PPt2IrO6 in R3, at 300 K; ML-r2SCAN+U; isotopically pure lattice thermal conductivity 26 W m⁻¹ K⁻¹
TlGdSiSe4 in P21, 300 K; ML-r2SCAN+rVV10; isotopically pure lattice thermal conductivity 0.6 W m⁻¹ K⁻¹